Recall: the ML-estimated Debye temperature of Hf0.08Ta0.92 is 255 K.